Estimates, from a fitted model

For each compound: ML-estimated formation enthalpy [eV/atom]; ML-estimated Debye temperature [kelvins]; ML-estimated shear modulus [GPa]; ML-estimated thermal conductivity [W/m·K]
Sc5Zn3 | -0.37, 350, 42, 13.5
RbNa2Ce2F9 | -3.84, 320, 25, 1.51
Zn2As6 | -0.15, 270, 32, 2.68
SrHoGaCu3O7 | -2.05, 410, 55, 2.32
Na3Er3AuCl15 | -2.02, 160, 7.6, 0.96
Gd2Mn2O7 | -2.88, 530, 100, 4.23
ScClO | -3.34, 360, 28, 8.3
Gd3C4 | -0.39, 370, 62, 4.33